These calculated values have been blurred a little, so none is exact

m-HfO2, pair made of a magnesium atom occupying a hafnium lattice site and a lanthanum atom occupying a hafnium lattice site; approximate HSE06; E_bind for EF at the CBM (positive means attraction): -0.21 eV